Learned estimates of DFT results (not calculations):

We ran an ML model of a learned potential on Ga36Ge8S25Se31 glass and found that its density is 4.1 g/cm³.

We ran ML-r²SCAN+rVV10 on Ge38Se58Te4 glass (remark: a learned potential made the glass) and found that its formation energy is -0.2 eV/atom.

When Ge28S63Te9 glass is calculated with ML-r²SCAN+rVV10 (remark: a learned potential made the glass), the Young's modulus is 14 GPa.

We ran ML-r2SCAN on the Al–B antisite pair in CaAl(BO3)F2 [#190] (charge: 0) and found that its energy to exchange two nearby atoms is 2.3 eV.

We ran ML-r²SCAN+rVV10 on monoclinic MoO2(010) on a rhombohedral GeTe(11-20) substrate (remark: this method failed a lab check) and found that its work of separation is 0.6 J/m².

We ran ML-r2SCAN on Ni3Hf on amorphous HfSiO4 (remark: a learned potential made the glass; this method failed a lab check) and found that its effective work function is 4.2 eV.

We ran ML-r²SCAN+U on MnLaF7 [#4] and found that its estimated band gap is 3.2 eV.

We ran ML-r2SCAN on Al2Zn2S5 (0 1 0) [#61] and found that its surface energy is 0.4 J/m2.

We ran ML-r2SCAN on amorphous W80Hf20 (remark: a learned potential made the glass) and found that its density is 16.6 g/cm³.

When La at infinite dilution in bcc W is calculated with ML-r2SCAN, the heat of solution from its element is 4.8 eV.

When NaSb(PO4)2 [#148] (at 300 K) is calculated with ML-r2SCAN, the isotopically pure lattice thermal conductivity is 2.1 W/(m K).

We ran ML-r2SCAN on PbFe8Ti7O28 [#1] and found that its electronic permittivity by r2SCAN is 5.4.

We ran ML-HSE06 on Pd_Cd in Suzuki phase Na6CdCl8 (remark: further charges may be stable) and found that its transition level above valence band (0/-1) is 4.2 eV.

When Li3InO3 [#58] is calculated with ML-r2SCAN, the mean lattice thermal conductivity with one isotope of each element at 300 K by the Boltzmann equation in r2SCAN is 5 W/(m K).

When tetragonal Ag4SiO4(111) on a cubic BaSe(100) substrate is calculated with ML-r²SCAN+rVV10 (remark: this method failed a lab check), the work of separation is 1.1 J/m².

When the CdTe(110)/Lu interface is calculated with ML-r2SCAN, the interface energy is -1.6 J/m².

When the InP(001)/Nb3Pt interface is calculated with ML-r²SCAN with HSE06 band edges (remark: this method failed a lab check), the electron barrier is 0.4 eV.

When amorphous In44B29Ba27 oxide is calculated with ML-r²SCAN+rVV10 (remark: a learned potential made the glass), the formation energy is -2.4 eV/atom.

We ran ML-r²SCAN+rVV10 on K4BN2Cl [Fdd2] (temperature: 300) and found that its mean lattice thermal conductivity with one isotope of each element at 300 K by the Boltzmann equation in r2SCAN is 1.0 W/(m K).

When Ca4CoHf5Ti5TaO28 [P1] is calculated with ML-r²SCAN+rVV10, the bulk modulus is 174 GPa.

When CaPdIn2 (1 3 0) [#63] is calculated with ML-r2SCAN, the surface energy is 0.9 J/m2.

We ran ML-r2SCAN on Ga at infinite dilution in ω-Ti and found that its heat of solution from its element is -1.1 eV.

When TaNiPt2 [#139] is calculated with ML-r²SCAN, quasi-harmonic to first order, the mean linear thermal expansion at 300 K by r2SCAN is 8 10⁻⁶/K.

When Ca3Ag2In (1 0 3) [#123] is calculated with ML-r2SCAN, the work function is 3.1 eV.

When Ca16H12Br2N4O [Fdd2] is calculated with ML-HSE06, the estimated band gap is 1.4 eV.

We ran ML-r²SCAN+rVV10 on cubic RbGeI3(110) on a cubic BAs(110) substrate (remark: this method failed a lab check) and found that its work of separation is 0.5 J/m².

When ZnBe2Se3 [#9] is calculated with ML-r2SCAN, the static dielectric constant is 8.

When a GaAs/AlAs0.9375P0.0625 heterostructure, strained to Hg0.375Mg0.625S (001) is calculated with ML-HSE06 + spin-orbit coupling (remark: this method failed a lab check), the hole barrier from the first layer into the second is 0.6 eV.

When a Cd0.3125Mg0.6875S0.9375Se0.0625/Al0.5Ga0.5As0.6875Sb0.3125 heterostructure, strained to GaAs (001) is calculated with ML-HSE06 + spin-orbit coupling (remark: this method failed a lab check), the electron barrier from the first layer into the second is 0.3 eV.

We ran ML-r²SCANh on Ge15PdO32 [#5] and found that its formation energy is -1.7 eV/atom.

When Ba3Ti42Ga2Sb2O29 [#119] is calculated with ML-r2SCAN, the shear modulus is 79 GPa.

We ran ML-r2SCAN on RuMnSiP7 (1 0 1) [#4] and found that its ionization energy is 5.2 eV.